# Learned estimates of DFT results for possibly hypothetical materials

Cs2LiBiBr6 (Fm-3m) by ML-r²SCAN+rVV10 → m_e* 0.52 mₑ
H₉C₆N₉O₄ (P-1) by ML-r²SCAN+rVV10 → m_e* 9.6 mₑ
Cd5O4(OH)2 (P-3m1) by ML-r²SCAN+rVV10 → m_e* 0.213 mₑ
SbLiGeSe₃ (Cc) by ML-HSE06 with spin–orbit coupling → m_e* 0.33 mₑ
Si₃₈H₃₀Cl₂O₂Nb₂Ru (P-1) by ML-r²SCAN+rVV10 → m_e* 2.8 mₑ
ZnCl₂·3H₂O (P-1) by ML-r²SCAN+rVV10 → m_e* 0.46 mₑ
CaMgInSiSb (P3m1) by ML-r²SCAN → m_e* 0.37 mₑ
Ba₆NbAlP₃Cl₁₁ (P-3m1) by ML-r²SCAN+rVV10 → m_e* 1.67 mₑ
Cs2TeI4Br2 (C2/m) by ML-r²SCAN+rVV10 → m_e* 0.46 mₑ
GaI₃ (Cmc2₁) by ML-r²SCAN+rVV10 → m_e* 0.90 mₑ
CoMoO₃(SO₃)·H₂O (P-1) by ML-r²SCAN+U → m_e* 9.4 mₑ
C15Br7FO2 (P-1) by ML-r²SCAN+rVV10 → m_e* 3.5 mₑ